Machine-learning estimates, not calculations

We ran ML-r2SCAN+rVV10 on Pm-3m Cu3Au(100) on Cmcm Ta3N5(110) (remark: this method failed a lab check: work of separation) and found that its work of separation is 1.96 J/m².
When trigonal BaMg2P2(0001) with a rhombohedral Sb2Te2Se(0001) overlayer is calculated with ML-r2SCAN+rVV10, the work of separation is 0.56 J/m².
We ran ML-r2SCAN+rVV10 on cubic HfN(100) with a face-centered cubic Pd(100) overlayer and found that its work of separation is 3.79 J/m².
We ran ML-r2SCAN+rVV10 on the Nb2C(01−11)–Cr(110) interface (remark: this method has passed no lab check, and failed one on pairs that react) and found that its work of separation is 4.08 J/m².